Task: estimate the ML-r2SCAN+rVV10 result for the Pd(111)/C49-structured TiSi₂(010) interface (remark: this method failed a lab check).
Answer: W_sep 4.3 J m⁻²

Q: What does ML-r2SCAN+rVV10 give for the NiAl(110)/rutile-structured TiO₂(101) interface (remark: this method failed a lab check)?
A: The W_sep is 1.2 J m⁻².